Estimated by a model fitted to DFT

{"compound": "cubic HfW₂(111) on hexagonal NbN(101̄0)", "method": "ML-r²SCAN+rVV10", "work of separation [J/m²]": 4}
{"compound": "Fm-3m Ac(111) on R-3m Ge4As2Te7(0001)", "method": "ML-r²SCAN+rVV10", "remark": "this method failed a lab check: work of separation", "work of separation [J/m²]": 1.7}
{"compound": "Fm-3m HfC(100) on Pm-3m ThTe(110)", "method": "ML-r²SCAN+rVV10", "work of separation [J/m²]": 1.6}
{"compound": "rhombohedral NaN₃(112̄0) on cubic LiF(100)", "method": "ML-r²SCAN+rVV10", "work of separation [J/m²]": 0.3}
{"compound": "cubic ErMg(100) on trigonal Ta₂C(011̄1)", "method": "ML-r²SCAN+rVV10", "work of separation [J/m²]": 2.9}
{"compound": "monoclinic Ta₂Te₃(201̄) on rhombohedral CaCN₂(011̄2)", "method": "ML-r²SCAN+rVV10", "remark": "this method failed a lab check: work of separation", "work of separation [J/m²]": 0.3}
{"compound": "P3121 BaZnO2(0001) on P63/mmc MoSe2(0001)", "method": "ML-r²SCAN+rVV10", "work of separation [J/m²]": 0.4}
{"compound": "cubic YMg(110) on orthorhombic Sb₂S₃(101)", "method": "ML-r²SCAN+rVV10", "remark": "this method failed a lab check: work of separation", "work of separation [J/m²]": 2.5}
{"compound": "cubic Pd(111) on orthorhombic LaYO₃(100)", "method": "ML-r²SCAN+rVV10", "remark": "this method failed a lab check: work of separation", "work of separation [J/m²]": 1.6}
{"compound": "Pm-3m SrMg(100) on C2/m CuAl(11-2)", "method": "ML-r²SCAN+rVV10", "work of separation [J/m²]": 2.1}
{"compound": "rhombohedral PtCoO₂(112̄0) on orthorhombic Ba₂ZnBi₂(011)", "method": "ML-r²SCAN+rVV10", "remark": "this method failed a lab check: work of separation", "work of separation [J/m²]": 1.7}
{"compound": "hexagonal Ru(0001) on cubic Fe(100)", "method": "ML-r²SCAN+rVV10", "work of separation [J/m²]": 4.8}
{"compound": "interface between La(111) and HfN(001) (rock salt structure)", "method": "ML-r²SCAN+rVV10", "remark": "this method has passed no lab check, and failed one on pairs that react", "work of separation [J/m²]": 2.3}
{"compound": "rhombohedral Ge₄As₂Te₇(0001) on cubic Mg₂Si(111)", "method": "ML-r²SCAN+rVV10", "work of separation [J/m²]": 0.5}
{"compound": "P6/mmm MgB2(0001) on Fd-3m Ge(100)", "method": "ML-r²SCAN+rVV10", "remark": "this method failed a lab check: work of separation", "work of separation [J/m²]": 2.4}
{"compound": "tetragonal Pa(110) on cubic TiRe(111)", "method": "ML-r²SCAN+rVV10", "work of separation [J/m²]": 5.5}